Estimates, from a fitted model

Columns: ML-estimated hardness [GPa]; ML-estimated compression modulus [GPa]
HfTi2WC4 = 29.2, 270
Li2H2Se0.95S0.05O5 (P2_1, No. 4) = 1.61, 28
Pna21 Ag8SiO6 = 2.27, 80
Ge12O = 5.5, 64
CaCu2.94Cd0.06Ti4O12 = 10.6, 210
LuCuSnSe3 = 1.90, 49
Nb0.3Ta0.7B2 = 24.9, 310
EuSmAgO3 = 5.5, 100